## non-crystalline GeAsTe (atomic ratio Ge:As:Te = 37:43:20)
ML-r2SCAN+rVV10 results
remark: a learned potential made the glass
formation energy: 0.10 eV/atom

## Be<sub>5</sub>Au/SiGe(110) Schottky contact
ML-DFT-r2SCAN results
interfacial energy: 0.98 J/m2

## Sr<sub>5</sub>MgGa<sub>4</sub> [P4/mmm]
ML-DFT-r2SCAN results
estimated bandgap energy: 0.00 eV

## ML phosphorene on an In(101) electrode
ML-r2SCAN+rVV10 with HSE06 band edges results
remark: this method failed a lab check
Schottky barrier Φ<sub>n</sub>: 0.33 eV

## Co2In2As [P-3m1]
ML-r2SCAN+rVV10 results
estimated bandgap energy: 0.00 eV

## Sr<sub>13</sub>Ni<sub>2</sub> [P-1]
ML-DFT-r2SCAN results
estimated bandgap energy: 0.00 eV

## Y<sub>3</sub>ReO<sub>7</sub> [C222<sub>1</sub>]
ML-DFT-r2SCAN results
formation enthalpy: -3.23 eV/atom

## Na<sub>3</sub>ScY<sub>2</sub>(P<sub>2</sub>S<sub>6</sub>)<sub>3</sub> [P-1]
ML-DD-r2SCANH with spin-orbit coupling results
estimated bandgap energy: 4.16 eV

## Ta<sub>11</sub>SnW<sub>2</sub>S<sub>24</sub> [P-3m1]
ML-PBEsol+SOC results
room-temperature resistivity: 120 μΩ-cm

## FrAg<sub>2</sub>CuSe<sub>2</sub> [C2/m]
ML-r2SCAN+rVV10 results
formation enthalpy: -0.48 eV/atom

## RhFe<sub>3</sub>S [R-3c], (10-11) surface plane
ML-DFT-r2SCAN results
γ<sub>surf</sub>: 1.16 J/m2

## ordered Sn<sub>0.75</sub>Si<sub>0.25</sub>O<sub>2</sub> [Pna2<sub>1</sub>]
ML-DFT-r2SCAN results
estimated bandgap energy: 2.18 eV

## Li9Y2Zn3Cu4Pd16 [P-1]
ML-DFT-r2SCAN results
modulus of elasticity in shear: 38.2 GPa

## Er<sub>11</sub>Rh<sub>4</sub>Ti<sub>9</sub> [Cmmm]
ML-DFT-r2SCAN results
remark: 4f levels left out
estimated bandgap energy: 0.00 eV

## spinel MgSc<sub>2</sub>S<sub>4</sub>(100)/tetragonal ThOTe(001) heterointerface
ML-r2SCAN+rVV10 with HSE06 band edges results
valence-band edge of MgSc<sub>2</sub>S<sub>4</sub> above that of ThOTe: -1.60 eV

## RbAcPdO<sub>3</sub> [C2/m]
ML-DFT-r2SCAN results
m<sub>h</sub>*: 2.87 m_0

## CoNi4FTe2 [R-3m]
ML-DFT-r2SCAN results
formation enthalpy: -0.21 eV/atom

## fcc copper, single gold impurity atom
ML-DFT-r2SCAN results
solution enthalpy referenced to the pure solute element: 0.11 eV

## Ba<sub>2</sub>CuS<sub>3</sub> [Pnma]
ML-DFT-r2SCAN results
compression modulus: 45.6 GPa

## amorphous SiO<sub>2</sub>/HfO<sub>2</sub> with a mixed-oxide dipole layer (50% Nb, 50% V)
ML-DFT-r2SCAN results
remark: a learned potential made the glass; this method failed a lab check; the HfO2 is largely crystalline
V<sub>t</sub> shift: -0.267 V

## non-crystalline Hf–La–O–N (23.2 at.% Hf, 16.1 at.% La, 41.3 at.% O and 19.4 at.% N)
ML-DFT-r2SCAN results
remark: a learned potential made the glass
ε<sub>s</sub>: 24.0

## non-crystalline Ta–Ca–O–N (26 at.% Ta, 9.6 at.% Ca, 43.8 at.% O and 20.6 at.% N)
ML-DFT-r2SCAN results
remark: a learned potential made the glass
ε<sub>s</sub>: 20.2

## non-crystalline Ta–Si–Ca–O (15.6 at.% Ta, 13 at.% Si, 3.2 at.% Ca and 68.2 at.% O)
ML-r2SCAN+rVV10 results
remark: a learned potential made the glass
density: 5.13 g cm⁻³

## Th<sub>2</sub>Se [Pnma], (301) surface plane
ML-r2SCAN+rVV10 results
γ<sub>surf</sub>: 1.20 J/m2

## CuCo<sub>11</sub>O<sub>16</sub> [P2/m], (101) surface plane
ML-r2SCAN+U results
ionisation energy: 5.44 eV

## CdZn4S5 [P63]
ML-DFT-r2SCAN results
formation enthalpy: -0.92 eV/atom

## amorphous Ho0.5Tb0.5O1.09N0.27 on Si
ML-r2SCAN with hybrid band edges results
remark: a learned potential made the glass; this method failed a lab check; 4f levels left out
CBO (barrier for electrons): 1.24 eV

## non-crystalline AsTeSe (atomic ratio As:Te:Se = 19:52:29)
ML-r2SCAN+rVV10 results
remark: a learned potential made the glass
formation energy: 0.08 eV/atom

## a-TaZn (atomic ratio Ta:Zn = 61:39)
ML-DFT-r2SCAN results
remark: a learned potential made the glass
formation energy: 0.13 eV/atom

## YB12 on H-terminated diamond(001)
ML-r2SCAN with HSE06 band edges results
remark: this method failed a lab check
Schottky barrier Φ<sub>n</sub>: 4.70 eV

## SrAlGe<sub>3</sub> [Fmm2]
ML-DFT-r2SCAN results
compression modulus: 55 GPa

## amorphous Ti55Si45
ML-DFT-r2SCAN results
remark: a learned potential made the glass
density: 4.28 g cm⁻³